Task: estimate the ML-DFT (r2SCAN) result for Mg₃MnZnGaCu₂ (space group Cm, monoclinic).
Answer: CIE L* 85.3

Q: What does ML-DFT (r2SCAN) give for Ca₂AgSn (space group P4/mmm, tetragonal)?
A: The heat of formation with spin-orbit effects included is -0.54 eV per atom.

Task: estimate the ML-DFT (r2SCAN) result for SrGdAuTe₃ (space group Cmcm, orthorhombic).
Answer: Debye temperature 149 K

Q: What does ML-DFT (r2SCAN) give for Sr₂(CO₃)F₂ (space group Cc, monoclinic)?
A: The phonon free energy at 1000 K is -239 meV/atom.

Q: What does ML-r2SCAN+rVV10 shifted to the HSE06 gap give for K4LiPr3ScPb3Br23 (space group P-31c)?
A: The direct absorption edge (α = 1 μm⁻¹) is 4.51 eV.

Task: estimate the ML-DFT (r2SCAN) result for Sc₂PtCuGe₄ (space group I4̄2m, tetragonal).
Answer: 33 component of the elastic stiffness tensor in Voigt notation 160 GPa

Q: What does ML-DFT (r2SCAN) give for CrHf₃S₆ (space group R3̄, rhombohedral)?
A: The largest local moment is 3.46 Bohr magnetons.

Task: estimate the ML-r2SCAN+U result for Ca3Ni4Mn(SO4)8 (space group C2/m).
Answer: energy separation to the next valence band of the same spin 0.084 eV

Task: estimate the ML-DFT (r2SCAN) result for Zr₅Pb₃Te(112̄2) (space group P6₃/mcm, hexagonal).
Answer: mean tensile surface stress (τ_11 + τ_22)/2 1.65 N/m

Task: estimate the ML-r2SCAN+U result for AgCuPO₄ (space group I4̄, tetragonal).
Answer: energetic preference for ferromagnetism over the lowest-lying alternative ordering -5 meV per magnetic atom

Task: estimate the ML-r2SCAN+rVV10 result for P63/mmc Ti2AlN(0001) on F-43m ZnTe(110).
Answer: interface dipole potential 1.03 eV

Q: What does ML-DFT (r2SCAN) give for Ni4Pd3As (space group R-3m)?
A: The transverse elastic wave velocity v_t is 2.11 km/s.

Task: estimate the ML-DFT (r2SCAN) result for Cr2CoZn3 (space group P63/mmc).
Answer: daylight transmission at 10 nm thickness 20.5 %

Q: What does ML-DFT (r2SCAN) give for YPt₇Ge₂ (space group I4/mmm, tetragonal)?
A: The average volume per atom is 16.8 Å³/atom.

Q: What does ML-DFT (r2SCAN) give for La₃V₂AsO₁₂ (space group I4₁/amd, tetragonal) (evaluated at temperature T = 300 K)?
A: The median group velocity v_g of the heat carriers is 2.81 km/s.

Q: What does ML-DFT (r2SCAN) give for TaRhIr₂ (space group Ama2, orthorhombic)?
A: The spectral reflectance R(λ) at 450 nm is 59.3 %.